Crystal	Functional	Remark	Result
a-Si0.7Tm0.3O1.85/GaN stack	ML-r2SCAN with hybrid band edges	a learned potential made the glass; this method failed a lab check; 4f levels left out	CBM of Si0.7Tm0.3O1.85 relative to GaN 3.31 eV
amorphous LaTaO4 on monolayer MoS2	ML-r2SCAN with hybrid band edges	a learned potential made the glass; this method failed a lab check	CBM of LaTaO4 relative to MoS2 2.74 eV
a-Zr0.9Be0.1O1.9/Si stack	ML-r2SCAN with hybrid band edges	a learned potential made the glass; this method failed a lab check	CBM of Zr0.9Be0.1O1.9 relative to Si 1.16 eV
amorphous Ga0.8Si0.2O0.97N0.42 on 4H-SiC	ML-r2SCAN with hybrid band edges	a learned potential made the glass; this method failed a lab check	CBM of Ga0.8Si0.2O0.97N0.42 relative to 4H-SiC -0.62 eV
a-La0.9Mg0.1O1.45/4H-SiC stack	ML-r2SCAN with hybrid band edges	a learned potential made the glass; this method failed a lab check	CBM of La0.9Mg0.1O1.45 relative to 4H-SiC 0.14 eV
a-Sc0.8Sm0.2O0.91N0.39/4H-SiC stack	ML-r2SCAN with hybrid band edges	a learned potential made the glass; this method failed a lab check; 4f levels left out	CBM of Sc0.8Sm0.2O0.91N0.39 relative to 4H-SiC -0.01 eV
a-La0.9N0.1O1.95/4H-SiC stack	ML-r2SCAN with hybrid band edges	a learned potential made the glass; this method failed a lab check	CBM of La0.9N0.1O1.95 relative to 4H-SiC 0.35 eV
amorphous Si0.7Mg0.3O1.7 on AlGaAs2	ML-r2SCAN with hybrid band edges	a learned potential made the glass; this method failed a lab check	CBM of Si0.7Mg0.3O1.7 relative to AlGaAs2 2.29 eV
a-Si0.8Ti0.2O2/Ga2AsSb stack	ML-r2SCAN with hybrid band edges	a learned potential made the glass; this method failed a lab check	CBM of Si0.8Ti0.2O2 relative to Ga2AsSb 2.66 eV
a-Ti0.6Dy0.4O1.31N0.33/GaN stack	ML-r2SCAN with hybrid band edges	a learned potential made the glass; this method failed a lab check; 4f levels left out	CBM of Ti0.6Dy0.4O1.31N0.33 relative to GaN 0.60 eV
a-Mg0.9Sn0.1O1.1/MoS2 monolayer stack	ML-r2SCAN with hybrid band edges	a learned potential made the glass; this method failed a lab check	CBM of Mg0.9Sn0.1O1.1 relative to MoS2 2.29 eV
a-Pr0.6Al0.4O1.5/Ge stack	ML-r2SCAN with hybrid band edges	a learned potential made the glass; this method failed a lab check; 4f levels left out	CBM of Pr0.6Al0.4O1.5 relative to Ge 2.85 eV
amorphous Nd0.8Sr0.2O1.2N0.13 on SiGe3	ML-r2SCAN with hybrid band edges	a learned potential made the glass; this method failed a lab check; 4f levels left out	CBM of Nd0.8Sr0.2O1.2N0.13 relative to SiGe3 1.65 eV
a-Ge0.7B0.3O1.15/4H-SiC stack	ML-r2SCAN with hybrid band edges	a learned potential made the glass; this method failed a lab check	CBM of Ge0.7B0.3O1.15 relative to 4H-SiC 1.06 eV
a-Ga2Sr2O5/GaN stack	ML-r2SCAN with hybrid band edges	a learned potential made the glass; this method failed a lab check	CBM of Ga2Sr2O5 relative to GaN 1.15 eV
a-Sm0.6Hf0.4O1.7/GaN stack	ML-r2SCAN with hybrid band edges	a learned potential made the glass; this method failed a lab check; 4f levels left out	CBM of Sm0.6Hf0.4O1.7 relative to GaN 1.59 eV
a-Sc0.8Nb0.2O1.7/InP stack	ML-r2SCAN with hybrid band edges	a learned potential made the glass; this method failed a lab check	CBM of Sc0.8Nb0.2O1.7 relative to InP 2.09 eV
a-Nb0.5Zr0.5O1.37N0.59/GaN stack	ML-r2SCAN with hybrid band edges	a learned potential made the glass; this method failed a lab check	CBM of Nb0.5Zr0.5O1.37N0.59 relative to GaN 0.18 eV
a-Ta0.9Pr0.1O1.5/GaN stack	ML-r2SCAN with hybrid band edges	a learned potential made the glass; this method failed a lab check; 4f levels left out	CBM of Ta0.9Pr0.1O1.5 relative to GaN 1.17 eV
a-Hf0.6Mg0.4O1.6/SiGe stack	ML-r2SCAN with hybrid band edges, after melting in r2SCAN	this method failed a lab check	CBM of Hf0.6Mg0.4O1.6 relative to SiGe 2.22 eV
a-Er0.7Zr0.3O1.65/3C-SiC stack	ML-r2SCAN with hybrid band edges	a learned potential made the glass; this method failed a lab check; 4f levels left out	CBM of Er0.7Zr0.3O1.65 relative to 3C-SiC 2.74 eV
amorphous Si0.5Tb0.5O1.27N0.32 on GaN	ML-r2SCAN with hybrid band edges	a learned potential made the glass; this method failed a lab check; 4f levels left out	CBM of Si0.5Tb0.5O1.27N0.32 relative to GaN 2.34 eV
a-Sc0.7Si0.3O1.65/MoS2 monolayer stack	ML-r2SCAN with hybrid band edges	a learned potential made the glass; this method failed a lab check	CBM of Sc0.7Si0.3O1.65 relative to MoS2 2.71 eV
a-Sc0.8Ba0.2O0.85N0.37/4H-SiC stack	ML-r2SCAN with hybrid band edges	a learned potential made the glass; this method failed a lab check	CBM of Sc0.8Ba0.2O0.85N0.37 relative to 4H-SiC 0.16 eV
a-Al0.7In0.3O0.91N0.39/GaN stack	ML-r2SCAN with hybrid band edges	a learned potential made the glass; this method failed a lab check	CBM of Al0.7In0.3O0.91N0.39 relative to GaN -0.04 eV
amorphous B0.8Sr0.2O1.4 on GaN	ML-r2SCAN with hybrid band edges	a learned potential made the glass; this method failed a lab check	CBM of B0.8Sr0.2O1.4 relative to GaN 3.55 eV
amorphous Al2Sr2O5 on 4H-SiC	ML-r2SCAN with hybrid band edges	a learned potential made the glass; this method failed a lab check	CBM of Al2Sr2O5 relative to 4H-SiC 0.57 eV
amorphous Hf0.8Si0.2O2 on InP	ML-r2SCAN with hybrid band edges	a learned potential made the glass; this method failed a lab check	CBM of Hf0.8Si0.2O2 relative to InP 2.96 eV
a-Ga0.7Lu0.3O0.91N0.39/GaN stack	ML-r2SCAN with hybrid band edges	a learned potential made the glass; this method failed a lab check	CBM of Ga0.7Lu0.3O0.91N0.39 relative to GaN 0.39 eV
a-Ga0.6Ti0.4O1.46N0.16/GaN stack	ML-r2SCAN with hybrid band edges	a learned potential made the glass; this method failed a lab check	CBM of Ga0.6Ti0.4O1.46N0.16 relative to GaN 1.03 eV
a-BeO/4H-SiC stack	ML-r2SCAN with hybrid band edges	a learned potential made the glass; this method failed a lab check	CBM of BeO relative to 4H-SiC 2.35 eV
a-Sc0.7Hf0.3O1.65/WS2 monolayer stack	ML-r2SCAN with hybrid band edges	a learned potential made the glass; this method failed a lab check	CBM of Sc0.7Hf0.3O1.65 relative to WS2 2.24 eV